Estimated by a model fitted to DFT

ML-predicted r2SCAN+rVV10 run on Fm-3m Co2MnSi(111) on Cmce Ga(100) finished: work of separation = 3.41 J/m²
ML-predicted r2SCAN+rVV10 run on P42/mnm TaO2(110) on P-3m1 ZrTe2(0001) finished: work of separation = 0.53 J/m²
ML-predicted r2SCAN+rVV10 run on film of PdCoO₂ (0001) on Pd₂Si (0001) finished: work of separation = 4.24 J/m²
ML-predicted r2SCAN+rVV10 run on Pm-3m TmIn3(100) on Fm-3m PaAs(100) finished: work of separation = 1.58 J/m²
ML-predicted r2SCAN+rVV10 run on P6/mmm SrPd5(10-10) on R-3 MgPSe3(0001) (remark: this method failed a lab check: work of separation) finished: work of separation = 1.14 J/m²
ML-predicted r2SCAN+rVV10 run on film of Co₂MnSi (111) on KPrTe₂ (0001) (remark: this method failed a lab check: work of separation) finished: work of separation = 0.59 J/m²
ML-predicted r2SCAN+rVV10 run on Fm-3m K2SnCl6(110) on P63/mmc YSF(0001) finished: work of separation = 0.47 J/m²
ML-predicted r2SCAN+rVV10 run on film of NbTe₄ (100) on Ba₂Nb₅O₉ (001) finished: work of separation = 1.12 J/m²
ML-predicted r2SCAN+rVV10 run on film of TbTe (100) on YNiBi (100) (remark: this method failed a lab check: work of separation) finished: work of separation = 1.58 J/m²
ML-predicted r2SCAN+rVV10 run on film of PdCoO₂ (011̄2) on Cu (111) finished: work of separation = 2.17 J/m²
ML-predicted r2SCAN+rVV10 run on film of GdSb (100) on Mg₂Si (110) (remark: this method failed a lab check: work of separation) finished: work of separation = 1.23 J/m²
ML-predicted r2SCAN+rVV10 run on film of Ni₃B (011) on NiS (112̄0) finished: work of separation = 2.55 J/m²
ML-predicted r2SCAN+rVV10 run on film of ScRh₃ (100) on BaSiO₃ (001) (remark: this method failed a lab check: work of separation) finished: work of separation = 1.04 J/m²
ML-predicted r2SCAN+rVV10 run on film of TbZn (100) on Rb₂Se₃ (010) (remark: this method failed a lab check: work of separation) finished: work of separation = 2.24 J/m²
ML-predicted r2SCAN+rVV10 run on film of PdS (101) on cubic LaAlO₃ (110) finished: work of separation = 1.34 J/m²
ML-predicted r2SCAN+rVV10 run on film of RhTe (101̄1) on AlAs (110) (remark: this method failed a lab check: work of separation) finished: work of separation = 1.23 J/m²
ML-predicted r2SCAN+rVV10 run on Fd-3m Y2Ti2O7(100) on Fm-3m SnTe(100) finished: work of separation = 0.5 J/m²
ML-predicted r2SCAN+rVV10 run on film of YPd₃ (111) on Ni₂In₃ (0001) finished: work of separation = 2.44 J/m²
ML-predicted r2SCAN+rVV10 run on film of Cr₃C₂ (001) on InAs (100) (remark: this method failed a lab check: work of separation) finished: work of separation = 2.77 J/m²
ML-predicted r2SCAN+rVV10 run on film of Nb₃B₂ (110) on TiC (100) finished: work of separation = 3.73 J/m²
ML-predicted r2SCAN+rVV10 run on Pm-3m BaMoO3(111) on Fddd TiSi2(001) finished: work of separation = 3.26 J/m²
ML-predicted r2SCAN+rVV10 run on film of Ti (0001) on Y₅Si₃ (101̄0) finished: work of separation = 3.22 J/m²
ML-predicted r2SCAN+rVV10 run on film of Ti₃InN (111) on BiTaO₄ (010) (remark: this method failed a lab check: work of separation) finished: work of separation = 2.1 J/m²
ML-predicted r2SCAN+rVV10 run on Li(110) on GaN(11−20) (wurtzite structure) (remark: this method failed its lab check) finished: work of separation = 1.84 J/m²
ML-predicted r2SCAN+rVV10 run on film of NdHg (100) on Au (111) finished: work of separation = 2.88 J/m²
ML-predicted r2SCAN+rVV10 run on film of Y₂BiO₂ (001) on Nb₂AlC (0001) finished: work of separation = 3.2 J/m²
ML-predicted r2SCAN+rVV10 run on film of HfSi (110) on Zn₂V₂O₇ (021) (remark: this method failed a lab check: work of separation) finished: work of separation = 1.79 J/m²
ML-predicted r2SCAN+rVV10 run on film of Ta₂Se₃ (101̄) on cubic TaN (100) finished: work of separation = 1.24 J/m²
ML-predicted r2SCAN+rVV10 run on P-6m2 TaN(10-10) on P41212 Ti5Si4(001) finished: work of separation = 3.05 J/m²
ML-predicted r2SCAN+rVV10 run on Pnnm CrB4(100) on P21/m ZrS3(001) (remark: this method failed a lab check: work of separation) finished: work of separation = 2.59 J/m²
ML-predicted r2SCAN+rVV10 run on Pnnm PtGe2(110) on Pnma SrNbO3(010) finished: work of separation = 1.35 J/m²
ML-predicted r2SCAN+rVV10 run on I4/mmm Sr2TiO4(001) on P4/nmm WO3(001) finished: work of separation = 0.46 J/m²